Calculated results with some random noise added

{"formula": "bixbyite In₂O₃", "case": "V_In-mediated Hf_In diffusion, doubly negative", "xc": "approximate r²SCAN", "E_mig for 3D diffusion [eV]": 2.75}